NbMnSi (space group P-62m), neutral Si vacancy, Si-rich by ML-DFT (r2SCAN) => energy of formation 3.12 eV
YScCr2Si2C (space group Cm) by ML-DFT (r2SCAN) => electrical resistivity at 300 K 78 uOhm cm